{"compound": "tetragonal Be7Fe6NiP32", "space_group": "P4_2mc", "method": "ML-r2SCAN meta-GGA", "unscreened plasma frequency [eV]": 0.88}
{"compound": "ZnSe0.875S0.125/GaAs heterojunction on GaAs(001)", "method": "ML-HSE06 + SOC", "remark": "this method failed a lab check", "E_v(ZnS0.125Se0.875) - E_v(GaAs) [eV]": -0.94}
{"compound": "tetragonal HfSi9Te8Zr7", "space_group": "I-4m2", "method": "ML-HSE06 hybrid DFT", "predicted energy band gap [eV]": 0.00}
{"compound": "P-4m2 AlInAs2(100) [zincblende (110)] on Pnma YScO3(001), fit 4", "method": "ML-r²SCAN+rVV10", "remark": "this method failed a lab check", "work of separation [J/m2]": 1.86}
{"compound": "trigonal O9Sm2Ti3", "space_group": "P-3c1", "method": "ML-r2SCAN meta-GGA", "CBM effective mass [mₑ]": 1.62}
{"compound": "monoclinic Cs2HgSiTe4", "space_group": "C2/c", "method": "ML-r²SCAN+rVV10", "shear modulus G [GPa]": 6.7}
{"compound": "monoclinic HfP4Sc2Y (101) surface", "space_group": "P2/m", "method": "an ML model of the study of adsorption in HSE06 (starting from r²SCAN's structures)", "energy of adsorption of OH from the Heyd–Scuseria–Ernzerhof (HSE06) functional [eV]": -0.82}
{"compound": "Hf0.52Al0.48O1.39N0.25 glass", "method": "ML-r²SCAN+rVV10", "remark": "a learned potential made the glass", "mass density [g cm⁻³]": 7.09}
{"compound": "monoclinic CuFeHfS2Se2", "space_group": "P2_1/m", "system": "point defect Se(Cu)", "method": "ML-r²SCAN with HSE06 band edges", "remark": "further charges may be stable", "trap level E_t − E_v (0/-) [eV]": 0.68}
{"compound": "orthorhombic Br4Co6F23K11W", "space_group": "Cmm2", "method": "ML-r²SCAN+U+rVV10", "CBM effective mass [mₑ]": 31}
{"compound": "P6/mmm YSi2(11-20) on I4/mmm Sm2O2Te(103)", "method": "ML-r²SCAN+rVV10", "remark": "this method failed a lab check", "work of separation [J/m2]": 0.97}
{"compound": "C3H2Cl3N3", "space_group": "P21/c", "method": "ML-r²SCAN+rVV10", "effective hole mass [mₑ]": 8.3}
{"compound": "AlAs/In0.125Al0.3125Ga0.5625As0.5625Sb0.4375 heterojunction on GaP0.5625Sb0.4375(110)", "method": "ML-HSE06 + SOC", "remark": "this method failed a lab check", "E_v(AlAs) - E_v(In0.125Al0.3125Ga0.5625As0.5625Sb0.4375) [eV]": -0.98}
{"compound": "orthorhombic ordered Ca0.5Sr0.5Pt (021) surface", "space_group": "Pmmn", "method": "ML-r2SCAN meta-GGA", "vacuum work function [eV]": 2.79}
{"compound": "Ta2B on BAs(001)", "method": "ML-r2SCAN meta-GGA", "γ_int [J/m2]": 1.68}
{"compound": "Ba2Ir3O8", "space_group": "C2/m", "system": "neutral O vacancy, O-rich", "method": "ML-r2SCAN meta-GGA", "ΔE_f [eV]": 2.94}